Machine-learning estimates, not calculations

At the ML-r²SCAN+rVV10 level, C2/m CuAl(001) on Fm-3m Na2Se(111) (remark: this method failed a lab check: work of separation) shows a work of separation (WoS) of 0.76 J/m². At the ML-r²SCAN+rVV10 level, I222 Ag2BaSnS4(001) on Fm-3m KBr(110) shows a work of separation (WoS) of 0.42 J/m². According to ML-r²SCAN+rVV10, Nb₃Te (111)/MgB₄ (100) (remark: this method failed a lab check: work of separation) has a work of separation (WoS) of 2.89 J/m². At the ML-r²SCAN+rVV10 level, ScB₂ (0001)/ZrN (100) shows a work of separation (WoS) of 3.54 J/m².